## hexagonal K4N2O7 (P63/mmc)
ML-r2SCAN results
r2SCAN band gap without spin-orbit coupling: 3.07 eV